Estimates from a network trained on simulations (not first-principles results)

Formula	Space group	Case	Theory	Remark	Result
FeInIrO$_{6}$	P$\bar{3}$1c	at 300 K	ML-DFT (r2SCAN)	-	phonon thermal conductivity of the isotopically pure crystal 8 W m⁻¹ K⁻¹
C$_{2}$Nb$_{2}$Sc	C2/c	-	ML-DFT (r2SCAN)	-	plasma frequency 3.2 eV
amorphous La62Al21Y17 oxide	-	-	ML-r2SCAN+rVV10	a learned potential made the glass	E 88 GPa
AgAsNaSi	Pna2$_{1}$	temperature: 300	ML-DFT (r2SCAN)	-	directionally averaged lattice thermal conductivity κ$_{l}$ at room temperature for a monoisotopic composition (Peierls–Boltzmann equation, r2SCAN) 0.9 W m⁻¹ K⁻¹
Ni$_{3}$N(0001)/Sc$_{3}$InN(100), coincidence cell 3	-	-	ML-r2SCAN+rVV10	this method failed a lab check	W$_{sep}$ 4.0 J/m^2
DyPr7	Cmcm	(130) surface	ML-RPBE	-	RPBE adsorption energy of H -0.8 eV
amorphous HfTaO$_{x}$ (Hf:Ta = 79:21)	-	-	ML-r2SCAN with HSE06's shift	a learned potential made the glass; this method failed a lab check	estimated Tauc gap 5.0 eV
CeCu2O4Sr	C2/m, no. 12	-	ML-r2SCAN+U	without LO-TO splitting	maximum zone-center phonon frequency (no LO-TO splitting) 662 cm⁻¹